Learned estimates of DFT results for real and hypothetical materials.

compound; functional; remark; separation work [J m-2]
cubic BaSnO₃(100)/orthorhombic CaZrO₃(010), fit 2; ML-r2SCAN+rVV10; this method failed a lab check; 2.93